Machine-learning estimates, not calculations

Q: What does ML-predicted r²SCAN give for migration of the N_C–V_C pair in SiC (space group F-43m, cubic) (3C, doubly negative)?
A: The migration barrier is 3.74 eV.

Task: estimate the ML-predicted HSE06 result for Na on Hf's site next to Sr on Hf's site in monoclinic HfO2 (space group P21/c).
Answer: E_b (> 0 is attractive) for Na_Hf′′′ + Sr_Hf′′ → (Na_Hf–Sr_Hf)′′′′′ -1.05 eV